ML-estimated band gap of Tl$_2$InGa$_{0.96}$Al$_{0.04}$Te$_4$ at 300 K: 1.03 eV